Zn2As2S6 in R-3, #148
functional: ML-r2SCAN+rVV10 and r2SCAN
total integrated IR intensity: 2141 km/mol

La10Al4Ga27Ir7 in Immm
functional: ML-r2SCAN
real relative permittivity (n² − k²) at 633 nm: 3.5

Mo5Ge3N in R-3m
functional: ML-r2SCAN
minimum plasma energy ħω_p: 2.97 eV

In6GaAsPt2 in Pma2, #28
functional: ML-r2SCAN
ε_2 at 633 nm: 26.4